Machine-learning estimates for real and hypothetical materials (not first-principles results):

When RbSi [I41/acd] is calculated with ML-r2SCAN with spin–orbit coupling, the α (VB spin splitting) is 0.0000 eV Å.
When InCuF6 [R-3] is calculated with ML-DFT (r2SCAN), the electron eff. mass (ab plane) is 18.5 m_e.
We ran ML-DFT (r2SCAN) on WCu9Cr2Zn3Mg [R-3m] and found that its Fermi velocity vF (rms) is 3.54 ×10⁵ m/s.
When Bi2Hf3 [Pnma] is calculated with ML-r2SCAN+rVV10, the electronic density of states at the Fermi level N(EF) is 0.546 per eV per atom.
When Nd3Ag4Sn4 [Immm] is calculated with ML-DFT (r2SCAN), the reflectivity for light of wavelength 650 nm is 48.4 %.
When a chlorine-for-arsenic substitution in AlCdAsSe [R3m] (defect formation energy minimized over growth conditions) is calculated with ML-r2SCAN+rVV10 with HSE06 band edges (remark: further charges may be stable), the formation energy at the VBM for charge state -1 is 4.10 eV.
We ran ML-r2SCAN+U and HSE06 on NiLaPoO6 [C2] and found that its largest shear component of the piezoelectric strain tensor is 16.2 pC/N.
We ran ML-DFT (r2SCAN) on Si4CuGa3 [Pmm2] and found that its transverse wave speed cT is 3.38 km/s.
When a nitrogen-for-oxygen substitution in BiScB2O6 [R-3] (defect formation energy minimized over growth conditions) is calculated with ML-r2SCAN with HSE06 band edges (remark: further charges may be stable), the formation energy at the VBM for charge state +2 is 2.36 eV.
We ran ML-DFT (r2SCAN) on Ga3Ba4 [Fdd2] and found that its reflectivity at the bottom of the spectral dip is 44.0 %.
When NbZrGaO6 [I-4] is calculated with ML-DFT (r2SCAN), the predicted Eg^dir (with SOC) is 3.69 eV.
We ran ML-r2SCAN+rVV10 on Tl2SbS5 [C2/c] (at 300 K) and found that its Wigner coherence term as a percentage of total κL is 34.7.
We ran ML-DFT (r2SCAN) on Ba4N2Se [Cmcm] and found that its effective hole mass for density of states calculations is 1.90 m_e.
When Se14H18La10S2 [P-1] is calculated with ML-r2SCAN+rVV10, the predicted V(dE_g/dV) is 1.50 eV.
We ran ML-DFT (r2SCAN) on GaAg9Mg2 [P4/mmm] and found that its density of states at the Fermi level with spin-orbit coupling is 0.281 per eV per atom.
When CrPd3CuS5 [Imm2] is calculated with ML-r2SCAN+rVV10, the largest atom-resolved magnetic moment is 2.44 Bohr magnetons.